Estimates for ideal, clean interfaces

P-3m1 SrZn2P2(0001) on Fm-3m LiCl(100) by surrogate r2SCAN+rVV10 → interface separation energy 0.45 J/m^2
cubic ScNi2(110)/cubic SrTl(100) junction by surrogate r2SCAN+rVV10 → interface separation energy 2.59 J/m^2
orthorhombic Zr2Se(100)/orthorhombic Ba2ZnSb2(011) junction by surrogate r2SCAN+rVV10 (remark: this method failed a lab check: work of separation) → interface separation energy 1.15 J/m^2
Pm-3m TiRu(100) on Fdd2 Sr3As4(010) by surrogate r2SCAN+rVV10 (remark: this method failed a lab check: work of separation) → interface separation energy 3.01 J/m^2
tetragonal TiAl3(001)/cubic ZnCr2O4(100) junction by surrogate r2SCAN+rVV10 (remark: this method failed a lab check: work of separation) → interface separation energy 2.92 J/m^2
Sr(001) deposited on aluminium diboride-structured MgB2(10−11) by surrogate r2SCAN+rVV10 (remark: this method has passed no lab check, and failed one on pairs that react) → work of interfacial separation per unit area 1.55 J/m^2
cubic ScAl3(111)/tetragonal Ba2TiSi2O8(100) junction by surrogate r2SCAN+rVV10 (remark: this method failed a lab check: work of separation) → interface separation energy 0.95 J/m^2
orthorhombic Hf3AlN(010)/orthorhombic InI(001) junction by surrogate r2SCAN+rVV10 (remark: this method failed a lab check: work of separation) → interface separation energy 1.83 J/m^2
tetragonal ZrH2(101)/rhombohedral NaHF2(11-20) junction by surrogate r2SCAN+rVV10 (remark: this method failed a lab check: work of separation) → interface separation energy 0.6 J/m^2
Y(0001) deposited on X1 oxyorthosilicate-structured La2SiO5(100) by surrogate r2SCAN+rVV10 (remark: this method failed a lab check: a work of adhesion's change between two substrates) → work of interfacial separation per unit area 1.42 J/m^2
hexagonal Ti2AlC(0001)/orthorhombic Au2O3(010) junction by surrogate r2SCAN+rVV10 (remark: this method failed a lab check: work of separation) → interface separation energy 8.63 J/m^2
Pm-3m LuMg(111) on P63/mmc Zn(0001) by surrogate r2SCAN+rVV10 → interface separation energy 2.37 J/m^2
tetragonal IrO2(100)/tetragonal MgF2(100) junction by surrogate r2SCAN+rVV10 (remark: this method failed a lab check: work of separation) → interface separation energy 2.67 J/m^2
cubic Li(110)/tetragonal MoO2(100) junction by surrogate r2SCAN+rVV10 → interface separation energy 2.35 J/m^2
Fm-3m Ac(110) on Cmce CoGe2(111) by surrogate r2SCAN+rVV10 → interface separation energy 2.68 J/m^2
Pnma TiB(001) on P213 CoSi(100) by surrogate r2SCAN+rVV10 → interface separation energy 3.93 J/m^2